formula; space group; system; functional; phonon frequency at which cumulative κ_lat reaches 90% of the total [cm-1]
Cr2MnTe4; Fd-3m; 300 K; ML-r2SCAN; 81